Estimated by a model fitted to DFT

Ti (0001) coating on N-terminated Ti₃AlN (001) (antiperovskite type)
functional: estimated r²SCAN+rVV10
remark: this method has passed no lab check, and failed one on pairs that react
interfacial work of separation: 3.8 J m-2

P-6m2 WC(10-10) on Pm-3m TlBr(110)
functional: estimated r²SCAN+rVV10
remark: this method failed a lab check: work of separation
interfacial work of separation: 0.6 J m-2

Pbam Ru5Si3(100) on Pm-3m ScAl3(111)
functional: estimated r²SCAN+rVV10
interfacial work of separation: 4 J m-2

Na (100)/orthorhombic SrZrO₃ (010)
functional: estimated r²SCAN+rVV10
remark: this method failed a lab check: work of separation
interfacial work of separation: 0.9 J m-2

Fm-3m KCl(110) on P63/mmc K3Bi(10-10)
functional: estimated r²SCAN+rVV10
interfacial work of separation: 0.3 J m-2

ScNi₂ (110)/Ag₂GeO₃ (001)
functional: estimated r²SCAN+rVV10
remark: this method failed a lab check: work of separation
interfacial work of separation: 3.9 J m-2

Zn (0001) coating on SrMoO₃ (110) (cubic perovskite type)
functional: estimated r²SCAN+rVV10
remark: this method has passed no lab check, and failed one on pairs that react
interfacial work of separation: 0.9 J m-2

P63/mmc Ru(10-11) on P63/mmc BN(0001)
functional: estimated r²SCAN+rVV10
remark: this method failed a lab check: work of separation
interfacial work of separation: 0.6 J m-2

MoN (112̄0)/Pa (110)
functional: estimated r²SCAN+rVV10
interfacial work of separation: 4.8 J m-2

Ir (001) coating on TaN (112̄0) (ε-TaN structure)
functional: estimated r²SCAN+rVV10
remark: this method has passed no lab check, and failed one on pairs that react
interfacial work of separation: 3 J m-2

CuTe (001)/NbRuSb (100)
functional: estimated r²SCAN+rVV10
remark: this method failed a lab check: work of separation
interfacial work of separation: 1.1 J m-2

K (110) coating on RuSi (110) (caesium chloride type)
functional: estimated r²SCAN+rVV10
remark: this method has passed no lab check, and failed one on pairs that react
interfacial work of separation: 1.1 J m-2

SrMg (110)/ZrSi₂ (021)
functional: estimated r²SCAN+rVV10
interfacial work of separation: 1.8 J m-2

Ag₂SiS₃ (001)/YPtSb (100)
functional: estimated r²SCAN+rVV10
interfacial work of separation: 1.3 J m-2

MoSi₂ (110)/Nb₂GaC (0001)
functional: estimated r²SCAN+rVV10
interfacial work of separation: 4.9 J m-2

Ir₂Si (100)/ZrAl₃ (001)
functional: estimated r²SCAN+rVV10
interfacial work of separation: 5.3 J m-2

Ge (110)/CuBSe₂ (101)
functional: estimated r²SCAN+rVV10
interfacial work of separation: 1.2 J m-2

PtSn₂ (110)/AlInP₂ (112) [zincblende (110)]
functional: estimated r²SCAN+rVV10
remark: this method failed a lab check: work of separation
interfacial work of separation: 0.9 J m-2

TeO₂ (101)/MgSb₂O₆ (001)
functional: estimated r²SCAN+rVV10
interfacial work of separation: 1.2 J m-2

V₂B₃ (010)/LaPd₃ (100)
functional: estimated r²SCAN+rVV10
interfacial work of separation: 4.9 J m-2

Bi (0001) coating on LiYF₄ (112) (scheelite type)
functional: estimated r²SCAN+rVV10
remark: this method failed a lab check: a work of adhesion's change between two substrates
interfacial work of separation: 0.2 J m-2

I41/a SrZnF4(112) on R-3m RbLuS2(0001)
functional: estimated r²SCAN+rVV10
interfacial work of separation: 0.4 J m-2

P4/mbm Ta3B2(100) on P21/m TaSe3(001)
functional: estimated r²SCAN+rVV10
interfacial work of separation: 2.1 J m-2

Pb (100)/BaO (100)
functional: estimated r²SCAN+rVV10
remark: this method failed a lab check: work of separation
interfacial work of separation: 0.5 J m-2